Output of a DFT surrogate for known or invented materials:

## SrCaZnAsN (C2/m)
ML-r2SCAN+rVV10 results
mean lattice thermal conductivity with one isotope of each element at 300 K by the Boltzmann equation in r2SCAN: 4 W/(m K)

## Al$_{0.875}$In$_{0.125}$As/InSb$_{0.1875}$As$_{0.8125}$, pseudomorphic on In$_{0.4375}$Al$_{0.5625}$As(001)
ML-HSE06 + spin-orbit coupling results
remark: this method failed a lab check
hole barrier from the first layer into the second: -0.8 eV